Au₁₀Cu₃AlSr₁₂ [#25]; ML-r2SCAN; bare plasma frequency ωpl 3.1 eV
CaSr₂O₃ [#12]; ML-HSE06; high-frequency dielectric constant 3.4
In₀.₄₃₇₅Ga₀.₅₆₂₅As₀.₄₃₇₅Sb₀.₅₆₂₅/GaAs₁₋ₓSbₓ (x = 0.8125) heterojunction, strained to InAs (001); ML-HSE06 with spin–orbit coupling (remark: this method failed a lab check); conduction-band edge of GaAs₀.₁₈₇₅Sb₀.₈₁₂₅ above that of In₀.₄₃₇₅Ga₀.₅₆₂₅As₀.₄₃₇₅Sb₀.₅₆₂₅ 0.2 eV
LaV2O5 [Pmmn], (100) surface, from the bulk band edges; ML-r²SCAN+U; ionization potential (IP) 4.1 eV
a-Ti₀.₅₁Al₀.₃₉Te₀.₁O₁.₈₀₅; ML-r²SCAN+rVV10 (remark: a learned potential made the glass); energy of formation -3.0 eV atom⁻¹
Ir₂Tb₃Ge₃ [#31]; ML-r2SCAN; heat of formation -1.0 eV atom⁻¹
KGaSiO4 [P31c]; ML-r²SCAN+U and HSE06; low-frequency dielectric constant 6.4
cubic TbMg(100)/orthorhombic BaPdS₂(010); ML-r²SCAN+rVV10 (remark: this method failed a lab check); work of separation 2.9 J/m^2
NaPuV₂O₆ [#1]; ML-r²SCAN+U (remark: without LO-TO splitting); top zone-centre optical mode 681 1/cm
a-Si₀.₅₆Sr₀.₃₇Y₀.₀₇O₁.₅₉₅; ML-r2SCAN (remark: a learned potential made the glass); ΔEf -3.2 eV atom⁻¹
Co₃Mg₂Sr₄Br₁₈ [#8]; ML-r²SCAN+U+rVV10; me* 41 m_e
SnZn₃Rh₄ [#123]; ML-HSE06; estimated electronic band gap 0.0 eV